Rough figures, taken from calculations and perturbed at random.

The approximate HSE06 functional places the donor level (+/0) below E_c for Ga on Hf's site next to Mg on Hf's site in HfZrO4 (Pc, an ordered alloy) (remark: the host may rearrange around Ga_Hf–Mg_Hf(+1); the host may rearrange around Ga_Hf–Mg_Hf(0)) at 4.39 eV.
Question: For R-3m GeSb2Te4(0001) on P63/mmc Zr2N2S(0001), what is the CBO (GeSb2Te4 − Zr2N2S) in approximate r2SCAN+rVV10 with HSE06 band edges? Answer: -0.54 eV.
System: Zr-vacancy-assisted migration of Zr-site Si in monoclinic ZrO2 (q = -4); functional: approximate HSE06; energy barrier for migration within the (0 1 -1) plane: 4.67 eV.
In the case of interstitial Zr (Zr(i)) diffusion in GaN (q = +2), the energy barrier for migration within the (0 0 1) plane from approximate HSE06 is about 1.4 eV.
For B on Si's site next to interstitial Cu in diamond cubic Si (Fd-3m), the complex binding energy (positive = bound) for neutral defects expected from approximate HSE06 is about 1.59 eV.
The predicted partitioning energy (bulk Si0.5Ge0.5 minus bulk Si) for interstitial Cl at the Si0.5Ge0.5/Si(110) interface (1.19×10¹⁴ per cm²) (remark: the alloy is an ordered stand-in), using approximate HSE06, is -0.1 eV.
Modelling Pt-vacancy-assisted migration of Pt-site vanadium in Pt (remark: In r2SCAN the guest polarises the host, so that the supercell has 14 Bohr magnetons at the lowest form, and 4 at the saddle) with approximate r2SCAN, one finds that the highest transition-state energy among solute hops is about 1.1 eV.
Result for Be substituting for Ga or In at the In0.5Ga0.5P/GaAs(001) interface (1.56×10¹⁴ per cm²), approximate HSE06 level, segregation energy E_seg from the GaAs interior: about -0.1 eV.
Entry for Sc in place of Al or Ga at the interface of AlAs on GaAs(001) (1.56×10¹⁴ per cm²): approximate HSE06 dopant energy in bulk AlAs relative to bulk GaAs = -0.1 eV.
For interstitial Cl (Cl(i)) diffusion in rutile SnO2 (q = -1), we find the approximate r2SCAN E_m along [0 0 1] to be 0.0 eV.
Result for the (Sn(Si)–Al(Si)) defect complex in Si (remark: Al_Si–Sn_Si(+1) may not be converged; Al_Si–Sn_Si(0) may not be converged; at or just beyond a band edge in HSE06), approximate HSE06 level, donor level (+/0) below E_c: about 1.45 eV.
Method: approximate r2SCAN; property: ΔG_seg (bulk → GB); structure: the Rh impurity in Cu at T = 750 K; value: -0.18 eV.
Turning to the (Sn(Hf)–C(O)) defect complex in monoclinic HfO2 (remark: some electrons of C_O–Sn_Hf(-4) may be the host's own), the approximate HSE06 metastable transition level (3−/4−) above E_v amounts to about 5.33 eV.
In the approximate r2SCAN description of Pt-vacancy-assisted migration of Pt-site Ti in Pt (remark: The lowest form has the vacancy as far from the guest as the definition allows, so they may repel, and be kept together only by the definition), the Arrhenius activation energy for diffusion is 2.4 eV.
The approximate r2SCAN+rVV10 value of the interfacial work of separation for P4132 Nb3Al2C(100) on Pm-3m MgPd(100) is about 4.21 J/m^2.
Checked the approximate r2SCAN VBO (Ge − Si) for the interface of Ge on Si(001) and got 0.89 eV.
The short answer is that the approximate r2SCAN+rVV10 with HSE06 band edges CBO (CdPSe3 − HfNI) for CdPSe3 on HfNI is about -0.2 eV.
